tetragonal PbSe2 (lead diselenide) in #140; ML-hybrid DFT (HSE06); estimated band gap 0.0 eV
triclinic FeCa2SO6 in #2; ML-hybrid DFT (HSE06); estimated band gap 3.6 eV
orthorhombic Sn3Ni2Sc12Gd2O25 in #31; ML-GW (G₀W₀@HSE06); estimated band gap 3.2 eV
Sr3Fe2O5F2 in I4/mmm; ML-hybrid DFT (HSE06); estimated band gap 3.8 eV